Estimates, from a fitted model

# ML-estimated hardness [GPa]
LiCoP | 5.5
Sn9Rh2 | 2.62
RbNb9Si5 | 11.0
Eu2Mg2Si2WC | 5.4
EuTl3C3 | 3.17
Nb3.96Co9.04 | 14.5
FeCoCuPd | 2.44
Te4Ga7 | 1.84